The numbers that follow are not calculations or measurements: all are machine-learned estimates of what the specified method would give. Some random noise has been added.

The ML-predicted DFT-HSE06 prediction for the interstitial binding energy (relative to the existing neutral cluster and a distant neutral interstitial, positive if bound) of the W interstitial bound to a monovacancy with two Mg substituted in its first shell in Si is 2.7 eV.
When interstitial Ti in the interfacial region of amorphous Ta0.7La0.3O2.2/Si(100) (remark: an idealized interface; a learned potential made the glass) is treated with ML-predicted DFT-r2SCAN, the interface segregation energy (lowest-energy interface site minus semiconductor bulk site) is -0.86 eV.
In the ML-predicted DFT-r2SCAN description of Bi on a host lattice site at the interface between PdGa5 and Si(100) (remark: an idealized interface), the segregation energy is about -1.3 eV.
In the ML-predicted DFT-r2SCAN description of the Y (hcp)/Ge(111) heterointerface hosting an extra Ag atom between lattice sites (remark: an idealized interface), the dopant segregation energy is about -2.9 eV.
The relaxed separation work (lower of the values for leaving the impurity on the film or on the substrate) for the Bi(0001)/B-terminated HfB2(0001) interface after the addition of Mn at an areal density of 10.9 nm^-2 (remark: not checked against measurements), according to ML-predicted DFT-r2SCAN, is 1.3 J/m2.
Note on Mn at an interstitial site where Os (hcp) meets Si(111) (remark: an idealized interface): dopant segregation energy (positive if the dopant prefers the semiconductor interior to every interface site) with ML-predicted DFT-r2SCAN is -3.3 eV.
Estimated complex binding energy (neutral defects, positive if bound) for a S substitutional on O adjacent to the O self-interstitial in sinoite (disilicon dinitride oxide) (ML-predicted DFT-HSE06): about 0.3 eV.
The table lists the ML-predicted DFT-r2SCAN interface segregation energy (referenced to the dopant inside the semiconductor, negative if the best interface site attracts it) for the N-on-Si substitution at the Si(110) face beneath a layer of TaB2 (AlB2 type) (remark: an idealized interface) as -2.65 eV.
Here the pairing energy (neutral pair from neutral constituents, energy cost of separating the pair) for a pair made of a Ga vacancy and an Al dopant on a Ga site in InGaZnO4 (P2/m, no. 10, ordered alloy) is given by ML-predicted DFT-HSE06 as 0.4 eV.
Next is interstitial Cu at the boundary between Ge(110) and a film of YSi (remark: an idealized interface), where ML-predicted DFT-r2SCAN puts the dopant segregation energy (positive if the dopant prefers the semiconductor interior to every interface site) at about -1.4 eV.
What does ML-predicted DFT-HSE06 give for the E_b (> 0 is attractive) for neutral defects of a complex of Fe replacing Si and S in an interstitial position (Fe_Si–S_i) in zinc-blende SiGe (atomically ordered alloy)? about 1.1 eV.
The work of separation (relaxed separated slabs minus the joined interface, per unit area, with the impurity on its preferred side) for CuZn(110)/Ni2Si(210) with 5.6 atoms of B per square nanometre between film and substrate (remark: not checked against measurements), according to ML-predicted DFT-r2SCAN, is about 2.60 J/m2.
Entry for the interface between In(101) and TiSi-terminated Ti5Si3(0001) containing 7.7 atoms/nm² of O (remark: this method has passed no lab check, and failed one on pairs that react): ML-predicted r²SCAN+rVV10 relaxed separation work = 0.8 J/m2.
ML-predicted DFT-HSE06 binding energy E_b (positive if bound) for neutral pair from neutral constituents for the complex formed by In-site Na and interstitial Al (Na_In–Al_i) in ZB InP: 2.4 eV.
The ML-predicted r²SCAN+rVV10 relaxed separation work (lower of the values for leaving the impurity on the film or on the substrate) for the interface between Ir(111) and MoB2(01-12) containing a sheet density of 5.8e14 N atoms per cm² (remark: this method has passed no lab check, and failed one on pairs that react) is about 2.6 J/m2.
The predicted binding energy (positive if they attract) (between neutral defects) for a tungsten interstitial neighboring substitutional sulfur on the oxygen site in cuprite (dicopper oxide), using ML-predicted DFT-HSE06, is about 0.3 eV.
The value we adopt for the ML-predicted DFT-HSE06 defect-defect binding energy of a complex of the P-on-S substitution and the Te_S substitutional defect at nearest-neighbour separation in MoS2 monolayer (remark: all defects neutral) is about 0.74 eV.
